{"formula": "Al7MnC6O2", "sg": "Fm-3m", "xc": "ML-r2SCAN", "shear modulus G [GPa]": 144}